Predictions of a model fitted to DFT for known or invented materials

Task: estimate the ML-hybrid DFT (HSE06) result for interstitial La in LaHfF7 (I4mm) (remark: further charges may be stable).
Answer: (1+/0) thermodynamic transition level above the valence band edge 7.79 eV

Q: What does ML-hybrid DFT (HSE06) give for Si substituting for Ga in GaBiTeO6 (P312, No. 149) (remark: further charges may be stable)?
A: The (1+/0) thermodynamic transition level above the valence band edge is 3.02 eV.

Task: estimate the ML-hybrid DFT (HSE06) result for the H interstitial in chromium disilicide (P6222, No. 180) (remark: further charges may be stable).
Answer: (1+/0) thermodynamic transition level above the valence band edge 0.90 eV

Q: What does ML-r²SCAN with HSE06 band edges give for Pm substituting for Zn in bismuth zinc zirconium oxide Bi2ZnZrO6 (R3, No. 146) (remark: further charges may be stable; 4f levels left out)?
A: The (1+/0) thermodynamic transition level above the valence band edge is 3.46 eV.

Q: What does ML-r²SCAN with HSE06 band edges give for Nd substituting for Sr in MgSrSbF (P4/nmm, No. 129) (remark: further charges may be stable; 4f levels left out)?
A: The (1+/0) thermodynamic transition level above the valence band edge is 1.59 eV.

Q: What does ML-hybrid DFT (HSE06) give for a native Se interstitial in silver protactinium selenide Ag3PaSe4 (P-43m, No. 215) (remark: further charges may be stable)?
A: The (1+/0) thermodynamic transition level above the valence band edge is 0.12 eV.

Task: estimate the ML-DD-RSH-CAM result for Zr substituting for Y in CuYOSe (P4/nmm, No. 129) (remark: further charges may be stable).
Answer: (1+/0) thermodynamic transition level above the valence band edge 2.24 eV

Q: What does ML-hybrid DFT (HSE06) give for Si substituting for B in Ba2CaB2O6 (C2/m, No. 12) (remark: further charges may be stable)?
A: The (1+/0) thermodynamic transition level above the valence band edge is 3.65 eV.

Q: What does ML-r²SCAN with HSE06 band edges give for Ge substituting for P in cadmium diphosphide (Pna21, No. 33) (remark: further charges may be stable)?
A: The (1+/0) thermodynamic transition level above the valence band edge is 0.21 eV.

Q: What does ML-hybrid DFT (HSE06) give for vanadium substituting for As in In4HgAs4Se (R3m, No. 160) (remark: further charges may be stable)?
A: The (1+/0) thermodynamic transition level above the valence band edge is 0.02 eV.

Q: What does ML-DD-RSH-CAM give for P on the Ga site in ordered GaAs0.5P0.5 (P-4m2, No. 115) (remark: further charges may be stable)?
A: The (1+/0) thermodynamic transition level above the valence band edge is 1.10 eV.

Task: estimate the ML-r²SCAN with HSE06 band edges result for C on O's site in Cs2UO2(P2O7) (Pmmn) (remark: further charges may be stable).
Answer: (1+/0) thermodynamic transition level above the valence band edge 2.17 eV